Machine-learning estimates for materials that may not exist:

Sr2SnGe [P21/m], pair of Ge_Sn and Sn_Ge antisite defects, charge: 0 by ML-r2SCAN => energy cost of swapping two nearby atoms 0.14 eV
SnGe3S4 [R3m], pair of Ge_Sn and Sn_Ge antisite defects, charge: 0 by ML-r2SCAN+rVV10 => energy cost of swapping two nearby atoms -0.05 eV
Ti5GeSb3 [P63/mcm], pair of Ti_Ge and Ge_Ti antisite defects, charge: 0 by ML-r2SCAN => energy cost of swapping two nearby atoms 2.35 eV
LiRh2Bi [Fm-3m], pair of Bi_Rh and Rh_Bi antisite defects, charge: 0 by ML-r2SCAN => energy cost of swapping two nearby atoms 3.08 eV